Output of a DFT surrogate for possibly hypothetical materials

Formula	Case	Method	Heat of solution from its element [eV]
fcc Rh	Mn at infinite dilution	ML-DFT-r2SCAN	-0.84